Machine-learning estimates, not calculations

tetragonal V$_{8}$N(110) with a hexagonal molybdenum phosphide (10$\bar{1}$1) overlayer
functional: ML-predicted r²SCAN+rVV10
separation work: 4.72 J m⁻²

titanium dioxide (101) [I4$_{1}$/amd] with a hexagonal ZrNi$_{3}$(10$\bar{1}$0) overlayer
functional: ML-predicted r²SCAN+rVV10
remark: this method failed a lab check: work of separation
separation work: 2.02 J m⁻²

I4/mcm CoSn2(101) on C2/m CuAl(10-1)
functional: ML-predicted r²SCAN+rVV10
separation work: 1.93 J m⁻²

orthorhombic Cu$_{2}$SnTe$_{3}$(121) with a hexagonal cobalt(0001) overlayer
functional: ML-predicted r²SCAN+rVV10
separation work: 1.85 J m⁻²

orthorhombic ScAlN$_{2}$(100) [wurtzite (11-20)] with a cubic rubidium selenide (111) overlayer
functional: ML-predicted r²SCAN+rVV10
separation work: 0.52 J m⁻²

trigonal platinum ditelluride (0001) with a tetragonal indium bismuthide (001) overlayer
functional: ML-predicted r²SCAN+rVV10
separation work: 0.38 J m⁻²

orthorhombic lanthanum gallate (100) with a cubic thallium bromide (110) overlayer
functional: ML-predicted r²SCAN+rVV10
separation work: 0.67 J m⁻²

rhombohedral TlErS$_{2}$(0001) with an orthorhombic RuGa$_{2}$(001) overlayer
functional: ML-predicted r²SCAN+rVV10
separation work: 0.64 J m⁻²

P21/m HfS3(001) on Pm-3m CsBr(110)
functional: ML-predicted r²SCAN+rVV10
separation work: 0.28 J m⁻²

tetragonal Ca$_{3}$BN$_{3}$(110) with a hexagonal terbium(0001) overlayer
functional: ML-predicted r²SCAN+rVV10
remark: this method failed a lab check: work of separation
separation work: 1.71 J m⁻²

Sc(0001) on NaTaO3(010) (orthorhombic perovskite structure)
functional: ML-predicted r²SCAN+rVV10
remark: this method failed a lab check: a work of adhesion's change between two substrates
ideal work of separation (W$_{sep}$): 1.32 J m⁻²

rhombohedral indium monoselenide (0001) with a cubic cesium hexachloroplatinate (110) overlayer
functional: ML-predicted r²SCAN+rVV10
separation work: 0.16 J m⁻²

cubic gallium antimonide (110) with a hexagonal scandium diboride (10$\bar{1}$1) overlayer
functional: ML-predicted r²SCAN+rVV10
remark: this method failed a lab check: work of separation
separation work: 1.44 J m⁻²

cubic tantalum(111) with a tungsten(110) [Im$\bar{3}$m] overlayer
functional: ML-predicted r²SCAN+rVV10
separation work: 5.31 J m⁻²

Pnma LaFeO3(100) on P-4m2 InGaP2(100) [zincblende (110)]
functional: ML-predicted r²SCAN+rVV10
separation work: 1.52 J m⁻²

monoclinic tantalum triselenide (001) with a cubic Co$_{2}$FeAl(110) overlayer
functional: ML-predicted r²SCAN+rVV10
separation work: 1.76 J m⁻²

tetragonal lead fluorobromide (001) with a cubic rubidium fluoride (100) overlayer
functional: ML-predicted r²SCAN+rVV10
separation work: 0.16 J m⁻²

Au(001) on PbWO4(001) (scheelite structure)
functional: ML-predicted r²SCAN+rVV10
remark: this method failed a lab check: a work of adhesion's change between two substrates
ideal work of separation (W$_{sep}$): 0.59 J m⁻²

rhombohedral strontium cyanamide (01$\bar{1}$2) with a cubic TbZn(110) overlayer
functional: ML-predicted r²SCAN+rVV10
remark: this method failed a lab check: work of separation
separation work: 0.93 J m⁻²

triclinic HZO(001) [baddeleyite (001)] with a tetragonal Ir$_{3}$Si(001) overlayer
functional: ML-predicted r²SCAN+rVV10
remark: this method failed a lab check: work of separation
separation work: 1.87 J m⁻²

I4/mcm Ta2Si(101) on Pnma BiCuS2(001)
functional: ML-predicted r²SCAN+rVV10
remark: this method failed a lab check: work of separation
separation work: 2.59 J m⁻²

Ni(111) on Al2SiO5(101) (andalusite structure)
functional: ML-predicted r²SCAN+rVV10
remark: this method failed a lab check: a work of adhesion's change between two substrates
ideal work of separation (W$_{sep}$): 0.97 J m⁻²

cubic LiTl(110) with a cubic niobium(110) overlayer
functional: ML-predicted r²SCAN+rVV10
separation work: 2.11 J m⁻²

cubic potassium iodide (100) with a tetragonal Ba$_{2}$ZrS$_{4}$(001) overlayer
functional: ML-predicted r²SCAN+rVV10
separation work: 0.54 J m⁻²